Estimates, from a fitted model

The ML-estimated highest phonon frequency associated with RuC12 is 51.0 THz.